Surrogate-model predictions

At the surrogate HSE06 level, a nearest-neighbor Sc_Al–Ca_Al pair in sapphire (Al₂O₃) (remark: shallow levels aren't counted) shows a transition level above valence band (+1/0) of 0.67 eV. According to ML-predicted HSE06, a nearest-neighbor P_Al–Ag_Al pair in AlN (remark: shallow levels aren't counted) has a transition level above valence band (+1/0) of 1.38 eV. At the estimated HSE06 level, a nearest-neighbor Te_O–N_O pair in m-HfO₂ (remark: shallow levels aren't counted) shows a transition level above valence band (+7/+5) of 0.81 eV. At the estimated HSE06 level, a nearest-neighbor V_O–Al_Hf pair in tetragonal HfSiO₄ (I4₁/amd) (remark: shallow levels aren't counted) shows a transition level above valence band (+2/+1) of 0.2 eV. According to surrogate HSE06, a nearest-neighbor Hf_B–Cl_N pair in cubic BN (F-43m) (remark: shallow levels aren't counted) has a transition level above valence band (+3/+1) of 3.01 eV. At the surrogate HSE06 level, a nearest-neighbor Sn_Si–Na_Si pair in β-Si₃N₄ (P6₃/m) (remark: shallow levels aren't counted) shows a transition level above valence band (-1/-2) of 2.28 eV. At the surrogate HSE06 level, a nearest-neighbor F_Si–Al_C pair in 4H-SiC (remark: shallow levels aren't counted) shows a transition level above valence band (-1/-2) of 2.72 eV. According to estimated HSE06, a nearest-neighbor Beᵢ–C_Si pair in Si (remark: shallow levels aren't counted) has a transition level above valence band (+1/0) of 0.31 eV. According to estimated HSE06, Ti on Sc's site next to a vacancy of O in cubic Sc2O3 (Ia-3) (remark: shallow levels aren't counted) has a transition level above valence band (-1/-2) of 5.65 eV. According to ML-estimated HSE06, a nearest-neighbor Gaᵢ–Crᵢ pair in GaN (remark: shallow levels aren't counted) has a transition level above valence band (+2/+1) of 2.05 eV. At the ML-HSE06 level, a nearest-neighbor W_In–Mo_In pair in bixbyite In₂O₃ (remark: shallow levels aren't counted) shows a transition level above valence band (+5/+4) of 1.34 eV. At the ML-HSE06 level, a nearest-neighbor Beᵢ–Mn_Mg pair in MgO (remark: shallow levels aren't counted) shows a transition level above valence band (0/-1) of 5.76 eV. At the estimated HSE06 level, a nearest-neighbor Cᵢ–Be_La pair in hexagonal La₂O₃ (P-3m1) (remark: shallow levels aren't counted) shows a transition level above valence band (-1/-3) of 3.94 eV.